A fitted model's guesses for known or invented materials (not simulated directly):

With ML-r2SCAN+rVV10 with HSE06 band edges, we obtain for P63mc InN(10-10) on R-3c GaF3(10-11) a ΔE_v (InN relative to GaF3) of 4.60 eV.
With ML-r2SCAN+rVV10 with HSE06 band edges, we obtain for Pnma CaSc2O4(100) on P-4m2 InGaP2(112) [zincblende (110)] a ΔE_v (CaSc2O4 relative to InGaP2) of -1.73 eV.
With ML-r2SCAN+rVV10 with HSE06 band edges, we obtain for the monoclinic Sr2B2O5(100)/cubic Ge(110) heterointerface a ΔE_v (Sr2B2O5 relative to Ge) of -3.95 eV.
Calculations on Fd-3m ZnAl2O4(110) on Cc Ga2Se3(010) with ML-r2SCAN+rVV10 with HSE06 band edges yield a ΔE_v (ZnAl2O4 relative to Ga2Se3) of -2.66 eV.
With ML-r2SCAN+rVV10 with HSE06 band edges, we obtain for the HfO2(010) (Pbca)/tetragonal CoF2(100) heterointerface, lattice match 2 a ΔE_v (HfO2 relative to CoF2) of -1.17 eV.
With ML-r2SCAN+rVV10 with HSE06 band edges, we obtain for the cubic IrSb3(110)/monoclinic LaTaO4(100) heterointerface a ΔE_v (IrSb3 relative to LaTaO4) of 3.95 eV.
With ML-r2SCAN+rVV10 with HSE06 band edges, we obtain for the rhombohedral KLaTe2(10-14)/orthorhombic LiC(101) heterointerface a ΔE_v (KLaTe2 relative to LiC) of 2.42 eV.
Calculations on the orthorhombic Ba3GeO(010)/trigonal Ag2BaS2(10-11) heterointerface with ML-r2SCAN+rVV10 with HSE06 band edges yield a ΔE_v (Ba3GeO relative to Ag2BaS2) of 1.90 eV.
With ML-r2SCAN+rVV10 with HSE06 band edges, we obtain for Fm-3m BaTe(100) on I4/mmm Ba2ZrS4(001) a ΔE_v (BaTe relative to Ba2ZrS4) of 0.66 eV.
With ML-r2SCAN+rVV10 with HSE06 band edges, we obtain for the cubic InSb(111)A/rhombohedral InSe(0001) heterointerface a ΔE_v (InSb relative to InSe) of 1.41 eV.
Calculations on C2/m MgV2O6(001) on I-42d CuInSe2(110), fit 2 with ML-r2SCAN+rVV10 with HSE06 band edges yield a ΔE_v (MgV2O6 relative to CuInSe2) of -2.59 eV.
With ML-r2SCAN+rVV10 with HSE06 band edges, we obtain for the orthorhombic Sr2Ge(010)/hexagonal CdS(0001)B heterointerface, lattice match 2 a ΔE_v (Sr2Ge relative to CdS) of 2.03 eV.